Surrogate-model predictions

Calculations on a hexagonal La(0001)/Mo3Si(110) junction with surrogate r2SCAN+rVV10 yield a work of separation of 3.28 J/m².